{"compound": "Al5As6Ga5P4", "space_group": "Pmc21", "method": "ML-HSE", "predicted band gap [eV]": 1.97}
{"compound": "amorphous Ge–Te–Se (41 at.% Ge, 52 at.% Te and 7 at.% Se)", "method": "ML-r2SCAN+rVV10", "remark": "a learned potential made the glass", "formation energy [eV per atom]": 0.04}
{"compound": "MgS0.375Se0.625/Si on CdS(001)", "method": "ML-HSE06 + SOC", "remark": "this method failed a lab check", "valence band discontinuity ΔEv (positive if higher in MgS0.375Se0.625) [eV]": -1.87}
{"compound": "SnSr2(11-24) surface", "space_group": "P63/mmc", "method": "ML-r²SCAN", "ionisation energy [eV]": 2.71}
{"compound": "AcHfNbCu3PSe6", "space_group": "P3c1", "system": "(01-11) surface", "method": "ML-r2SCAN+rVV10", "ionisation energy [eV]": 4.72}
{"compound": "amorphous Al-Si-Y-O-N (cation ratio Al:Si:Y = 63:32:5, N/(N+O) = 0.37)", "method": "ML-r²SCAN", "remark": "a learned potential made the glass", "formation energy [eV per atom]": -2.34}
{"compound": "amorphous MgAlLaSiOx (Mg:Al:La:Si = 52:30:13:5)", "method": "ML-HSE", "remark": "a learned potential made the glass", "predicted electronic gap counting tail states [eV]": 4.90}
{"compound": "Sb2Te2TiZr", "space_group": "P4mm", "method": "ML-r²SCAN", "plasma energy ħω_p [eV]": 2.45}
{"compound": "amorphous Si-Al-O-N (cation ratio Si:Al = 63:37, N/(N+O) = 0.09)", "method": "ML-r2SCAN+rVV10", "remark": "a learned potential made the glass", "Young's modulus (Y) [GPa]": 99}
{"compound": "GaAs0.1875Sb0.8125/In0.9375Al0.0625As0.75P0.25 on GaSb(001)", "method": "ML-HSE06 + SOC", "remark": "this method failed a lab check", "conduction band discontinuity ΔEc (positive if higher in In0.9375Al0.0625As0.75P0.25) [eV]": -0.44}
{"compound": "Li6O6Se", "space_group": "Ibam", "system": "at 300 K", "method": "ML-r²SCAN", "lattice contribution to thermal conductivity in the isotopically pure limit [W/(m·K)]": 7.7}
{"compound": "CaGaZn11", "space_group": "C2/m", "method": "ML-r²SCAN", "plasma energy ħω_p [eV]": 5.95}
{"compound": "F10In2MnPd", "space_group": "P21/m", "method": "ML-r²SCAN", "mh* [m_0]": 6.4}
{"compound": "amorphous As16Ga9Se75", "method": "an ML model of a learned potential", "density [g/cm³]": 4.30}
{"compound": "C8H5ClO3", "space_group": "P21/c", "method": "ML-r2SCAN+rVV10", "CBM effective mass [m_0]": 5.7}
{"compound": "Bi-II", "system": "dilute solid solution of copper", "method": "ML-r2SCAN+rVV10", "E_sol relative to the pure solute element [eV]": 1.14}
{"compound": "In0.25Al0.5Ga0.25As0.625Sb0.375/In0.6875Ga0.3125P on GaAs(001)", "method": "ML-HSE06 + SOC", "remark": "this method failed a lab check", "conduction band discontinuity ΔEc (positive if higher in In0.6875Ga0.3125P) [eV]": -0.27}
{"compound": "C2ScV(021) surface", "space_group": "Pmmn", "method": "ML-r²SCAN", "work function Φ [eV]": 3.83}
{"compound": "Nb–Ta–Co–B glass (41 at.% Nb, 36 at.% Ta, 17 at.% Co and 6 at.% B)", "method": "ML-r²SCAN", "remark": "a learned potential made the glass", "formation energy [eV per atom]": 0.07}
{"compound": "ZnSnFe4O8", "space_group": "F-43m", "method": "ML-r²SCAN", "formation energy from the elements [eV per atom]": -1.57}
{"compound": "Al5Ga2In3O20Sn5", "space_group": "P-1", "method": "ML-HSE", "predicted band gap [eV]": 2.94}
{"compound": "perovskite O3RhSc", "method": "ML-r2SCANh", "total (electronic + ionic) dielectric constant": 20.0}
{"compound": "Rb3TaSe4", "space_group": "Pnma", "system": "(001) surface", "method": "ML-r2SCAN+rVV10", "surface energy σ [J m-2]": 0.25}
{"compound": "Mg2CdV2S8", "space_group": "P21/c", "system": "temperature: 300", "method": "ML-r²SCAN", "isotropic average of the lattice thermal conductivity tensor at 300 K without isotopic disorder (phonon Boltzmann equation, r2SCAN meta-GGA) [W/(m·K)]": 0.80}